Estimates, from a fitted model

# ML-estimated band gap [electron-volts]; ML-estimated heat conductivity [W/(cm K)]
BaCa3P6PbO21: 4.19 0.0201
GeSe6Hg8: 0.90 0.00417
InCuSiS4: 2.57 0.0170
indium aluminum phosphide (In0.65Al0.35P): 2.20 0.115
SnAl0.9Ga0.1BO4: 3.66 0.0342
BaAl0.2Ga1.8Fe2O7: 2.56 0.0352
Y3SeS4Cl5: 2.43 0.0173
neodymium iron oxide (Nd3FeO6): 2.83 0.0321
calcium vanadium sulfide (Ca2V2S7) (C2/c): 1.23 0.0139
MgZrO1.15S1.85: 3.07 0.0320
Sr2LaSbO6 (Fm-3m): 4.08 0.0205
LiCo0.55Al0.45O2: 2.86 0.064
scandium silver telluride (Sc4Ag2Te7): 0.62 0.0111
sodium strontium chromium oxide (Na2Sr2Cr3O12): 2.41 0.0201
Hg2P3I: 1.57 0.0125
Fe0.08B0.92N: 3.74 0.298
Li2In2TiSe6: 1.65 0.0128
Cs2SnI2.93Cl3.07: 2.00 0.00463
copper aluminum gallium oxide (CuAl0.9Ga0.1O2): 3.36 0.062
In1.7O3Sc0.3 (R-3c): 3.58 0.070
Ca2TiGeO6: 3.29 0.0378
Ba2Bi2NiO6: 2.26 0.0120
Sc4B2As6PtO26: 3.48 0.0334
scandium europium selenide (Sc2EuSe4): 1.36 0.0138
Cs2Al2P2S9: 3.54 0.0112
RuP1.4Ge0.6: 0.74 0.075
Sb1.95P0.05S3: 1.74 0.0109
Sb2S1.4Se1.6: 1.34 0.0101
ErYTeO6: 4.31 0.0385
Cu1.72Zn1.16Sn0.8415Ge0.1485Se4: 1.06 0.0274
PdPbF6 (R-3): 2.67 0.0213
Na2Ga12Se19: 2.53 0.0147